Note: every value here is a machine-learned estimate of the named method's result; none was calculated or measured. Some random noise has been added.

With ML-r2SCAN+rVV10, the work of separation for ε-TaN-type TaN(10-11) coated with Ag(111), with 6.6 manganese atoms per square nanometre at the boundary (remark: this method has passed no lab check, and failed one on pairs that react) is about 2.4 J/m².
System: the Al(111)/B-terminated TaB2(0001) interface after the addition of 13.9 magnesium atoms per square nanometre (remark: this method has passed no lab check, and failed one on pairs that react); functional: ML-r2SCAN+rVV10; relaxed adhesion energy (work per area to split the interface, minimized over which surface keeps the impurity): about 1.85 J/m².
Question: For the complex formed by substitutional Cu and substitutional vanadium in diamond cubic silicon, what is the binding energy (isolated defects minus complex) for neutral defects in ML-HSE06 hybrid DFT? Answer: 2.1 eV.
If you need the segregation energy (minimum dopant energy over interface sites minus its energy within the semiconductor) for indium at a site normally held by Si at the interface of Si(111) with an overlayer of Pt2Ge (Fe2P type) (remark: an idealized interface), ML-r2SCAN meta-GGA gives about -1.3 eV.
The ML-r2SCAN+rVV10 film-substrate work of separation (including relaxation, with the impurity remaining on the surface where it is more stable) for the interface between Rh(001) and polar orthorhombic hafnia-type HfO2(100) containing chlorine impurities at 3.0e14 cm⁻² (remark: this method failed a lab check: a work of adhesion's change between two substrates) is about 0.7 J/m².
Here the segregation energy for one magnesium atom in place of a host Ge atom at the interface between WSi2 and Ge(110) (remark: an idealized interface) is given by ML-r2SCAN meta-GGA as -2.3 eV.
The table lists the ML-r2SCAN+rVV10 relaxed work of adhesion for the Pd(111)/CaO(110) stack with carbon at 0.20 monolayer coverage between the layers (remark: this method failed a lab check: a work of adhesion's change between two substrates) as 2.0 J/m².
If ML-r2SCAN meta-GGA is used for an interstitial nickel atom located at the Si(100)/Ba boundary (remark: an idealized interface), the resulting energy of segregation (dopant at the optimal interface site minus dopant in the semiconductor) is -1.25 eV.
The ML-r2SCAN meta-GGA number for the segregation energy per dopant atom of zinc substituting for Si at an interface site in the Nb3Ge/Si(100) stack (remark: an idealized interface) is -1.8 eV.
Q: What is the ML-HSE06 hybrid DFT association energy (positive = bound) for neutral defects for a complex of substitutional niobium on the zinc site and substitutional indium on the zinc site (Nb_{Zn}–In_{Zn}) in wurtzite zinc oxide (No. 186)? A: 0.1 eV.
